ML-DFT (r2SCAN) gives SnRh2Zn3O8 (C2/m) a cohesive energy of 4.39 eV per atom.
ML-DFT (r2SCAN) gives Ba5Ni2Ga2Se5 (P4/mmm) a cohesive energy of 4.19 eV per atom.
ML-DFT (r2SCAN) predicts that Sn3Ni6MnTa2 (I4/mmm) has a cohesive energy of 4.93 eV per atom.
ML-DFT (r2SCAN) gives Ga3Hf5 (P63/mcm) a cohesive energy of 5.57 eV per atom.
ML-r²SCAN+rVV10 gives Ac4Sb3Te (Cmmm) a cohesive energy of 4.91 eV per atom.
ML-DFT (r2SCAN) predicts that Sc2PdO5 (I4/m) has a cohesive energy of 5.80 eV per atom.
ML-r²SCAN+rVV10 predicts that InCuGe2P4 (P-3m1) has a cohesive energy of 3.71 eV per atom.
ML-DFT (r2SCAN) predicts that Yb2CSe (R3m) has a cohesive energy of 4.71 eV per atom.
ML-r²SCAN+rVV10 predicts that TeS2 (Ama2) has a cohesive energy of 2.76 eV per atom.
ML-DFT (r2SCAN) predicts that Sr2MnGaNiAs3Pt4 (P3m1) has a cohesive energy of 4.55 eV per atom.
ML-DFT (r2SCAN) predicts that PrIr2Si2 (Fddd) has a cohesive energy of 6.60 eV per atom.
ML-DFT (r2SCAN) gives rubidium hexafluoroarsenate(V) (R-3) a cohesive energy of 3.72 eV per atom.
ML-DFT (r2SCAN) gives AgNiV4 (P4/mmm) a cohesive energy of 4.39 eV per atom.
ML-DFT (r2SCAN) gives InSn4Te8 (F-43m) a cohesive energy of 2.84 eV per atom.
ML-DFT (r2SCAN) predicts that In7Mg5Ca (Imm2) has a cohesive energy of 2.28 eV per atom.
ML-DFT (r2SCAN) predicts that Ca2MgP2 (Cmc21) has a cohesive energy of 3.80 eV per atom.
ML-r²SCAN+rVV10 gives Ga3Al2Cu3P2S6 (P-4m2) a cohesive energy of 4.17 eV per atom.
ML-r²SCAN+rVV10 predicts that AlMnRu2 (Fm-3m) has a cohesive energy of 5.65 eV per atom.
ML-r²SCAN+rVV10 predicts that WZnSe2 (P-6m2) has a cohesive energy of 4.20 eV per atom.
ML-r²SCAN+rVV10 predicts that Sc3Ti3SnB2Sb (Pm-3m) has a cohesive energy of 5.34 eV per atom.
ML-DFT (r2SCAN) gives Ti2V3Si3 (Ibca) a cohesive energy of 5.34 eV per atom.
ML-r²SCAN+rVV10 predicts that FeNpO2(TeO3)2 (P-1) has a cohesive energy of 5.05 eV per atom.
ML-DFT (r2SCAN) predicts that praseodymium orthoniobate (C2/c) has a cohesive energy of 7.02 eV per atom.
ML-r²SCAN+rVV10 predicts that Se11H9ClO4 (P-4m2) has a cohesive energy of 2.99 eV per atom.
ML-DFT (r2SCAN) predicts that PuCu2Sr2Te5 (C2/m) has a cohesive energy of 3.79 eV per atom.
ML-r²SCAN+rVV10 predicts that SrBr2 (P-62m) has a cohesive energy of 4.05 eV per atom.
ML-r²SCAN+rVV10 predicts that AcRb2XeF11 (C2/c) has a cohesive energy of 3.55 eV per atom.
ML-r²SCAN+rVV10 predicts that Mg4Sb2O (I-42d) has a cohesive energy of 3.34 eV per atom.
ML-DFT (r2SCAN) gives Co14FeCrAl4Ac2 (Cmmm) a cohesive energy of 4.50 eV per atom.
ML-r²SCAN+rVV10 predicts that Cr10Ca2O17 (Cm) has a cohesive energy of 5.72 eV per atom.
ML-DFT (r2SCAN) predicts that α-dicalcium diphosphate has a cohesive energy of 5.81 eV per atom.
ML-DFT (r2SCAN) gives HfAl39N40 (Cm) a cohesive energy of 5.81 eV per atom.